AlV [P6/mmm] / ML-r²SCAN / interband ε2 (1.25 eV) 29
EuNb12Al2Sn3Ir [Pc] / ML-r²SCAN / interband ε2 (1.25 eV) 38
Fe₃Ta₂Zr [P4/mmm] / ML-r²SCAN / interband ε2 (1.25 eV) 30
NbPPd [Pnma] / ML-r²SCAN / interband ε2 (1.25 eV) 30